1. Ga27As26N [P1], H interstitial defect (H_i): ML-DD-RSH-CAM (remark: further charges may be stable) transition level below conduction band (+1/0) 0.06 eV
2. Cs2CdSnSe2S2 [Fmm2], Te on Sn's site: ML-HSE (remark: further charges may be stable) transition level below conduction band (+1/0) 1.86 eV
3. copper tantalum sulfide (Cu3TaS4) [P-43m], Cu self-interstitial (Cu_i): ML-HSE (remark: further charges may be stable) transition level below conduction band (+1/0) 0.64 eV
4. MgSi3Ge4As5 [I-42d], As vacancy: ML-DD-RSH-CAM (remark: further charges may be stable) transition level below conduction band (+1/0) 0.80 eV
5. InAl3P4 [P-43m], P on Al's site: ML-HSE (remark: further charges may be stable) transition level below conduction band (+1/0) 0.88 eV
6. MgCd3S4 [P-43m], S-on-Cd antisite (S_Cd): ML-r2SCAN+rVV10 with HSE06 band edges (remark: further charges may be stable) transition level below conduction band (+1/0) 1.81 eV
7. PIn [F-43m], P-on-In antisite (P_In): ML-HSE (remark: further charges may be stable) transition level below conduction band (+1/0) 0.28 eV
8. hafnium molybdate (HfMo2O8) [C2/c], H interstitial defect (H_i): ML-r2SCAN with HSE06 band edges (remark: further charges may be stable) transition level below conduction band (+1/0) 1.17 eV
9. InAlN2 [Pmc21], Sn dopant on an In site (Sn_In): ML-r2SCAN with HSE06 band edges (remark: further charges may be stable) transition level below conduction band (+1/0) 0.00 eV
10. WTiS4 [P-6m2], V on Ti's site: ML-DD-RSH-CAM (remark: further charges may be stable) transition level below conduction band (+1/0) 0.89 eV
11. ZnMo2O7 [P21], N dopant on an O site (N_O): ML-HSE (remark: further charges may be stable) transition level below conduction band (+1/0) 3.45 eV
12. K2HgGeS4 [I-42m], interstitial H: ML-HSE (remark: further charges may be stable) transition level below conduction band (+1/0) 0.64 eV
13. MgCdGe2As4 [I-4], Li on Mg's site: ML-r2SCAN+rVV10 with HSE06 band edges (remark: further charges may be stable) transition level below conduction band (+1/0) 1.14 eV
14. Hf2N2Se [P63/mmc], H dopant on a N site (H_N): ML-HSE (remark: further charges may be stable) transition level below conduction band (+1/0) 0.00 eV
15. LaCuHf2N4 [Cmcm], vanadium dopant on a Hf site: ML-HSE (remark: further charges may be stable) transition level below conduction band (+1/0) 0.71 eV
16. Zn4SeS3 [Pmn21], Ho dopant on a Zn site (Ho_Zn): ML-r2SCAN+rVV10 with HSE06 band edges (remark: further charges may be stable; 4f levels left out) transition level below conduction band (+1/0) 0.06 eV
17. AgMgGaTe3 [Cm], Al dopant on a Mg site (Al_Mg): ML-DD-RSH-CAM (remark: further charges may be stable) transition level below conduction band (+1/0) 0.07 eV
18. La2ScAlO6 [P21/c], Sm dopant on a La site (Sm_La): ML-HSE (remark: further charges may be stable; 4f levels left out) transition level below conduction band (+1/0) 5.40 eV
19. beryllium phosphide (Be3P2) [P-421m], O dopant on a P site (O_P): ML-r2SCAN with HSE06 band edges (remark: further charges may be stable) transition level below conduction band (+1/0) 0.17 eV
20. GeSi7 [P-43m], Sb dopant on a Ge site (Sb_Ge): ML-HSE (remark: further charges may be stable) transition level below conduction band (+1/0) 0.03 eV
21. zinc nitride fluoride (Zn2NF) [I41/amd], N-on-F antisite (N_F): ML-HSE (remark: further charges may be stable) transition level below conduction band (+1/0) 2.09 eV
22. Ta2Ni3S8 [Pbam], Tm on Ni's site: ML-r2SCAN with HSE06 band edges (remark: further charges may be stable; 4f levels left out) transition level below conduction band (+1/0) 0.16 eV
23. Ba2SeS [R-3m], F dopant on a S site (F_S): ML-HSE (remark: further charges may be stable) transition level below conduction band (+1/0) 0.03 eV
24. HfSiO4 [I41/amd], Cl on O's site: ML-r2SCAN with HSE06 band edges (remark: further charges may be stable) transition level below conduction band (+1/0) 1.63 eV
25. HfS2 [P63/mmc], Nb on Hf's site: ML-r2SCAN+rVV10 with HSE06 band edges (remark: further charges may be stable) transition level below conduction band (+1/0) 0.89 eV
26. BaCd2GaS4F [I4/mcm], Ga vacancy (V_Ga): ML-r2SCAN with HSE06 band edges (remark: further charges may be stable) transition level below conduction band (+1/0) 1.79 eV
27. Li6Al3As3Se8S4 [P21/c], Si dopant on an Al site (Si_Al): ML-HSE (remark: further charges may be stable) transition level below conduction band (+1/0) 0.74 eV
28. α-PbO2-type magnesium fluoride, O dopant on a F site (O_F): ML-HSE (remark: further charges may be stable) transition level below conduction band (+1/0) 7.94 eV
29. Ba4In2Te2Se5 [P4/mbm], Sn dopant on an In site (Sn_In): ML-HSE (remark: further charges may be stable) transition level below conduction band (+1/0) 1.18 eV
30. Be3SeS2 [Immm], Al dopant on a Be site (Al_Be): ML-HSE (remark: further charges may be stable) transition level below conduction band (+1/0) 0.34 eV
31. Bi2Si2O7 [C2/m], Zr dopant on a Bi site (Zr_Bi): ML-r2SCAN with HSE06 band edges (remark: further charges may be stable) transition level below conduction band (+1/0) 0.36 eV
32. Cd4Te3S [Pmm2], In on Cd's site: ML-r2SCAN+rVV10 with HSE06 band edges (remark: further charges may be stable) transition level below conduction band (+1/0) 0.00 eV